Mn$_{3}$SnN (Pm$\bar{3}$m), Mn–Sn antisite pair, charge: 0; ML-r2SCAN; formation energy of a pair of neighbouring anti-site defects: 2.96 eV
CaPtSc (Pnma), Sc–Pt antisite pair, charge: 0; ML-r2SCAN; formation energy of a pair of neighbouring anti-site defects: 2.49 eV
Lu$_{2}$WO$_{6}$ (Pca2$_{1}$), Lu–W antisite pair, charge: 0; ML-r2SCAN; formation energy of a pair of neighbouring anti-site defects: 2.82 eV
cadmium orthovanadate (Cd$_{3}$V$_{2}$O$_{8}$) (Cmce), Cd–V antisite pair, charge: 0; ML-r2SCAN+U; formation energy of a pair of neighbouring anti-site defects: 4.28 eV
Y3Bi2Se (Immm), Y and Bi on each other's sites, charge: 0; ML-r2SCAN; formation energy of a pair of neighbouring anti-site defects: 5.70 eV
VNiRuIr (Pmmm), Ni–Ru antisite pair, charge: 0; ML-r2SCAN; formation energy of a pair of neighbouring anti-site defects: -0.07 eV
KBeAs (C2/m), Be–As antisite pair, charge: 0; ML-r2SCAN; formation energy of a pair of neighbouring anti-site defects: 3.40 eV
Rb2HPO3 (Pnma), P and Rb on each other's sites, charge: 0; ML-r2SCAN+U; formation energy of a pair of neighbouring anti-site defects: 4.85 eV
LiAu2Ge (Fm-3m), Li and Au on each other's sites, charge: 0; ML-r2SCAN; formation energy of a pair of neighbouring anti-site defects: 0.34 eV
MgMnPdAu (F$\bar{4}$3m), Au–Pd antisite pair, charge: 0; ML-r2SCAN; formation energy of a pair of neighbouring anti-site defects: 0.11 eV
Y$_{3}$Nb$_{4}$Ru$_{2}$ (R$\bar{3}$m), Ru–Y antisite pair, charge: 0; ML-r2SCAN; formation energy of a pair of neighbouring anti-site defects: 3.13 eV
ordered MgSe$_{0.75}$S$_{0.25}$ (R$\bar{3}$m), Mg–Se antisite pair, charge: 0; ML-r2SCAN+rVV10; formation energy of a pair of neighbouring anti-site defects: 7.49 eV
iron phosphate (FePO$_{4}$) (P$\bar{1}$), P–Fe antisite pair, charge: 0; ML-r2SCAN+U; formation energy of a pair of neighbouring anti-site defects: 2.99 eV
Ba$_{4}$RuO$_{6}$ (Amm2), Ru–Ba antisite pair, charge: 0; ML-r2SCAN; formation energy of a pair of neighbouring anti-site defects: 4.05 eV
BaCa$_{2}$ZnF$_{8}$ (P$\bar{1}$), Ba–Zn antisite pair, charge: 0; ML-r2SCAN; formation energy of a pair of neighbouring anti-site defects: 1.56 eV
YSb(P$_{2}$O$_{7}$)$_{2}$ (Pna2$_{1}$), Y–Sb antisite pair, charge: 0; ML-r2SCAN; formation energy of a pair of neighbouring anti-site defects: 2.48 eV
Nd$_{3}$NiGaS$_{7}$ (P6$_{3}$), Ga–Ni antisite pair, charge: 0; ML-r2SCAN; formation energy of a pair of neighbouring anti-site defects: 1.30 eV
Ba$_{2}$Ca$_{2}$Mg (I4/mmm), Ca–Ba antisite pair, charge: 0; ML-r2SCAN; formation energy of a pair of neighbouring anti-site defects: -0.03 eV
MgBeSn$_{2}$As$_{4}$ (I$\bar{4}$2m), Sn–As antisite pair, charge: 0; ML-r2SCAN+rVV10; formation energy of a pair of neighbouring anti-site defects: 1.64 eV
P$_{2}$WO$_{8}$ (Cm), P–W antisite pair, charge: 0; ML-r2SCAN; formation energy of a pair of neighbouring anti-site defects: 1.95 eV
Pd$_{5}$Tl$_{2}$ (R$\bar{3}$m), Pd–Tl antisite pair, charge: 0; ML-r2SCAN; formation energy of a pair of neighbouring anti-site defects: 1.22 eV
Cu$_{2}$CaSiTe$_{4}$ (I$\bar{4}$2m), Cu–Ca antisite pair, charge: 0; ML-r2SCAN+rVV10; formation energy of a pair of neighbouring anti-site defects: 0.95 eV
Sr$_{3}$Ca$_{6}$InSn$_{3}$N$_{3}$ (Cmcm), In–Sr antisite pair, charge: 0; ML-r2SCAN; formation energy of a pair of neighbouring anti-site defects: 2.66 eV
CaLuO6V2 (P2_1, monoclinic), Ca and V on each other's sites, charge: 0; ML-r2SCAN; formation energy of a pair of neighbouring anti-site defects: 2.54 eV